## CsCr₅S₈ (space group C222, no. 21)
ML-DFT (r2SCAN) results
average electron effective mass: 2.11 mₑ

## Si₂₉.₇Al₇O₅₀.₇N₁₂.₇ glass
ML-r2SCAN with HSE06's shift results
remark: a learned potential made the glass; this method failed a lab check
predicted Tauc bandgap Eg: 5.92 eV

## Ta₃Pt₇P₄ (space group C2/m, no. 12), (112) face
an ML model of the study of adsorption in HSE06+D4 (starting from r2SCAN's structures) results
H adsorption energy (HSE06+D4): -0.69 eV

## junction between Al₀.₅Ga₀.₅As₀.₀₆₂₅Sb₀.₉₃₇₅ and InAs₁₋ₓSbₓ (x = 0.1875) on a (001) InAs substrate
ML-HSE06 with spin–orbit coupling results
remark: this method failed a lab check
valence band lineup (Al₀.₅Ga₀.₅As₀.₀₆₂₅Sb₀.₉₃₇₅ measured from InAs₀.₈₁₂₅Sb₀.₁₈₇₅): 0.14 eV

## MgBeSi₂P₄ (space group I4̄, no. 82), (112) face
ML-DFT (r2SCAN) results
surface energy σ: 1.01 J/m^2

## Ta4WSe2 (space group I4/mmm), (102) surface
ML-r2SCAN+rVV10 results
workfunction: 3.97 eV

## CsErSiS₄ (space group P2₁2₁2₁, no. 19)
ML-DFT (r2SCAN) results
remark: without LO-TO splitting
highest optical phonon frequency at Γ: 570 cm^-1

## CoAl(110) on Sc2Si2O7(110) (thortveitite structure)
ML-r2SCAN+rVV10 results
remark: this method failed a lab check
reversible work per unit area to separate the interface into two free surfaces: 0.91 J/m^2